Machine-learning estimates, not calculations

Sr2Nb2O7(010)/CuInS2(110) interface
functional: ML-predicted r²SCAN+rVV10
W_sep: 0.8 J m-2